Approximate values from a learned model for known or invented materials (not first-principles results):

Within ML-r2SCAN with HSE06 band edges, the hydrogen interstitial (H_i) in mercury titanate [P-1] (under the most favorable growth conditions for the defect) (remark: further charges may be stable) is found to have an E_f(q = -1, EF = E_VBM) of 4.46 eV.
Strontium-site lithium (Li_Sr) in SrZr4(AsO4)6 [R-3] (under the most favorable growth conditions for the defect) was studied in ML-r2SCAN with HSE06 band edges (remark: further charges may be stable), where its E_f(q = -1, EF = E_VBM) equals 3.28 eV.
Within ML-r2SCAN with HSE06 band edges, oxygen-site nitrogen (N_O) in Bi6HfO8(PO4)2 [C2] (under the most favorable growth conditions for the defect) (remark: further charges may be stable) is found to have an E_f(q = -1, EF = E_VBM) of 4.83 eV.
Aluminum-site silicon (Si_Al) in GaAlO3 [R32] (under the most favorable growth conditions for the defect) was studied in ML-r2SCAN with HSE06 band edges (remark: further charges may be stable), where its E_f(q = -1, EF = E_VBM) equals 9.72 eV.
Within ML-r2SCAN with HSE06 band edges, fluorine-site sulfur (S_F) in BaCd2F6 [I4/mmm] (under the most favorable growth conditions for the defect) (remark: further charges may be stable) is found to have an E_f(q = -1, EF = E_VBM) of 6.23 eV.
The silver vacancy (V_Ag) in Ag2CdPdSeS3 [P3] (under the most favorable growth conditions for the defect) was studied in ML-r2SCAN+rVV10 with HSE06 band edges (remark: further charges may be stable), where its E_f(q = -1, EF = E_VBM) equals 0.99 eV.
Within ML-r2SCAN with HSE06 band edges, gallium-site magnesium (Mg_Ga) in GaAlP2 [P-4m2] (under the most favorable growth conditions for the defect) (remark: further charges may be stable) is found to have an E_f(q = -1, EF = E_VBM) of 1.68 eV.
The zinc vacancy (V_Zn) in AgZn2AlSe4 [I-42m] (under the most favorable growth conditions for the defect) was studied in ML-r2SCAN with HSE06 band edges (remark: further charges may be stable), where its E_f(q = -1, EF = E_VBM) equals 2.18 eV.
Ru on Zn's site in MgZnSeS [P3m1] (in the growth that favours it most) was studied in ML-r2SCAN with HSE06 band edges (remark: further charges may be stable), where its E_f(q = -1, EF = E_VBM) equals 4.05 eV.
Copper-site lanthanum (La_Cu) in Cu3VO6 [P-1] (under the most favorable growth conditions for the defect) was studied in ML-r2SCAN with HSE06 band edges (remark: further charges may be stable), where its E_f(q = -1, EF = E_VBM) equals 4.47 eV.
Within ML-r2SCAN with HSE06 band edges, Al on Sn's site in BaSn2O3 [C2/c] (in the growth that favours it most) (remark: further charges may be stable) is found to have an E_f(q = -1, EF = E_VBM) of 3.80 eV.
The hydrogen interstitial (H_i) in YCuSe2 [C2/m] (under the most favorable growth conditions for the defect) was studied in ML-r2SCAN with HSE06 band edges (remark: further charges may be stable), where its E_f(q = -1, EF = E_VBM) equals 2.86 eV.
Within ML-r2SCAN with HSE06 band edges, Cl on O's site in Ta2O5 [Cm] (in the growth that favours it most) (remark: further charges may be stable) is found to have an E_f(q = -1, EF = E_VBM) of 6.86 eV.
Within ML-r2SCAN with HSE06 band edges, oxygen-site chlorine (Cl_O) in palmierite-type barium orthovanadate (under the most favorable growth conditions for the defect) (remark: further charges may be stable) is found to have an E_f(q = -1, EF = E_VBM) of 7.47 eV.
Zinc-site dysprosium (Dy_Zn) in Zn3GaAlSe6 [R3] (under the most favorable growth conditions for the defect) was studied in ML-r2SCAN with HSE06 band edges (remark: further charges may be stable), where its E_f(q = -1, EF = E_VBM) equals 4.98 eV.
Oxygen-site zinc (Zn_O) in lanthanum scandate [Pnma] (under the most favorable growth conditions for the defect) was studied in ML-r2SCAN with HSE06 band edges (remark: further charges may be stable), where its E_f(q = -1, EF = E_VBM) equals 8.68 eV.
Within ML-r2SCAN+rVV10 with HSE06 band edges, the magnesium vacancy (V_Mg) in Cu2MgSiTe2Se2 [Fmm2] (under the most favorable growth conditions for the defect) (remark: further charges may be stable) is found to have an E_f(q = -1, EF = E_VBM) of 1.56 eV.
Within ML-r2SCAN+rVV10 with HSE06 band edges, the bismuth vacancy (V_Bi) in BiHo3Te6 [R-3m] (under the most favorable growth conditions for the defect) (remark: further charges may be stable) is found to have an E_f(q = -1, EF = E_VBM) of 2.02 eV.
Within ML-r2SCAN with HSE06 band edges, aluminum-site iridium (Ir_Al) in BABF [P-62c] (under the most favorable growth conditions for the defect) (remark: further charges may be stable) is found to have an E_f(q = -1, EF = E_VBM) of 7.39 eV.
Within ML-r2SCAN+rVV10 with HSE06 band edges, zirconium-site neodymium (Nd_Zr) in zirconium nitride iodide [P4/nmm] (under the most favorable growth conditions for the defect) (remark: further charges may be stable) is found to have an E_f(q = -1, EF = E_VBM) of 1.88 eV.
Within ML-r2SCAN+rVV10 with HSE06 band edges, Fe on Sc's site in Sc2GeTe4 [C2/m] (in the growth that favours it most) (remark: further charges may be stable) is found to have an E_f(q = -1, EF = E_VBM) of 0.73 eV.
Within ML-r2SCAN with HSE06 band edges, Sr vacancy in SrZnO2 [Pmc21] (in the growth that favours it most) (remark: further charges may be stable) is found to have an E_f(q = -1, EF = E_VBM) of 4.31 eV.
Within ML-r2SCAN+rVV10 with HSE06 band edges, a native tellurium interstitial (Te_i) in Be3MgTe4 [P-43m] (under the most favorable growth conditions for the defect) (remark: further charges may be stable) is found to have an E_f(q = -1, EF = E_VBM) of 5.72 eV.
Within ML-r2SCAN+rVV10 with HSE06 band edges, tellurium-site oxygen (O_Te) in BiGeTe3 [P-31m] (under the most favorable growth conditions for the defect) (remark: further charges may be stable) is found to have an E_f(q = -1, EF = E_VBM) of 2.50 eV.
Within ML-r2SCAN with HSE06 band edges, Br on S's site in Ag7PS6 [P213] (in the growth that favours it most) (remark: further charges may be stable) is found to have an E_f(q = -1, EF = E_VBM) of 2.90 eV.
Ti on Ta's site in NdTaO4 [P21/c] (in the growth that favours it most) was studied in ML-r2SCAN with HSE06 band edges (remark: further charges may be stable), where its E_f(q = -1, EF = E_VBM) equals 2.77 eV.
Zinc on the silicon site (Zn_Si) in ZnSi2O5 [P6/mmm] (under the most favorable growth conditions for the defect) was studied in ML-r2SCAN with HSE06 band edges (remark: further charges may be stable), where its E_f(q = -1, EF = E_VBM) equals 5.63 eV.
Fluorine-site sulfur (S_F) in strontium chlorofluoride [P4/nmm] (under the most favorable growth conditions for the defect) was studied in ML-r2SCAN with HSE06 band edges (remark: further charges may be stable), where its E_f(q = -1, EF = E_VBM) equals 6.31 eV.
Within ML-r2SCAN with HSE06 band edges, cesium-site barium (Ba_Cs) in Cs7O2I3 [Cmmm] (under the most favorable growth conditions for the defect) (remark: further charges may be stable) is found to have an E_f(q = -1, EF = E_VBM) of 4.11 eV.
Nitrogen on the germanium site (N_Ge) in GeN2O7 [Pa-3] (under the most favorable growth conditions for the defect) was studied in ML-r2SCAN with HSE06 band edges (remark: further charges may be stable), where its E_f(q = -1, EF = E_VBM) equals 7.16 eV.